Compound	Functional	Remark	Result
a-Ge<sub>37</sub>Te<sub>54</sub>Se<sub>9</sub>	ML-r²SCAN+D3	a learned potential made the glass	predicted bandgap without tail states 1.0 eV
amorphous Ge24Se40Te36	ML-DFT-HSE06	a learned potential made the glass	predicted bandgap without tail states 1.7 eV
amorphous Y51Si34La15 oxynitride with 11% N	ML-DFT-r2SCAN	a learned potential made the glass	predicted E<sub>g</sub> including tail states 3.7 eV
a-Si<sub>0.48</sub>La<sub>0.44</sub>Ti<sub>0.08</sub>O<sub>0.89</sub>N<sub>0.593</sub>	ML-DFT-HSE06	a learned potential made the glass	predicted E<sub>g</sub> including tail states 3.6 eV